Compound & Space group & Method & Intrinsic resistivity at 300 K [uOhm cm] \\
\hline
Ru$_3$GaAl$_3$Pu & R-3m & ML-r²SCAN & 44 \\
NiCaO & P4$_2$/mmc & ML-r²SCAN & 14 \\
Au$_3$As$_2$ & R-3c & ML-r²SCAN & 41 \\
In$_2$SrBa & Fm-3m & ML-r²SCAN & 44 \\
Sn$_2$Li$_4$H & Cmmm & ML-PBEsol & 16 \\
Ta$_3$Ni$_3$Ge$_4$Sb$_8$Ru$_6$ & R-3m & ML-r²SCAN & 68 \\
LuGe$_2$ & Cmmm & ML-r²SCAN & 30 \\
InNi6Mo3N8 & P4mm & ML-r²SCAN & 54 \\
YZnGaGe & P-3m1 & ML-r²SCAN & 46 \\
Au$_6$Cu$_5$Pd & P4/mmm & ML-r²SCAN & 3.8 \\
SnV$_4$Ta$_3$ & P4/mmm & ML-r²SCAN & 78 \\
CoMnSi & P-62m & ML-PBEsol & 48 \\
Y$_2$FeP$_{24}$Rh$_7$ & Im-3 & ML-r²SCAN & 140 \\
Ti$_5$HfN$_5$ & C2/m & ML-r²SCAN & 44 \\
YPt2Ga & P63/mmc & ML-r²SCAN & 22 \\
BeThSi$_3$ & P4/mbm & ML-r²SCAN & 22 \\
Al$_3$ZnIrSr & P-6m2 & ML-r²SCAN & 22 \\
Ca$_{12}$Ge$_6$SbS$_2$ & I4$_1$/amd & ML-r²SCAN & 139 \\
Ba2GdGa3Ag3Ir2 & Pbam & ML-PBEsol & 63 \\
Ag$_2$CuGa$_2$Zn$_8$Al$_2$La & Imm2 & ML-r²SCAN & 19 \\
Ti$_4$SiB$_7$ & Cmcm & ML-PBEsol & 13 \\
Ag$_7$Pt & Fm-3m & ML-PBEsol + spin-orbit coupling & 2.9 \\
TiCoPtIn & Pmm2 & ML-PBEsol & 67 \\
SnPtSr & P2$_1$3 & ML-r²SCAN & 31 \\
Ta3Zn3C & Fd-3m & ML-r²SCAN & 107 \\
Mo$_5$Ga$_5$Nb$_8$Hf$_2$ & P3 & ML-r²SCAN & 98 \\
CuTl$_2$LiSe$_4$ & I-4 & ML-r²SCAN & 64 \\
CdY & R-3m & ML-r²SCAN & 38 \\
Ba2NiBiN & P4/mmm & ML-r²SCAN & 25 \\
Zn$_4$ScY$_3$ & R-3m & ML-r²SCAN & 44 \\
FeZnAl$_3$Ca$_2$ & Pmmm & ML-PBEsol & 54 \\
Zr3InB & Cmcm & ML-r²SCAN & 49 \\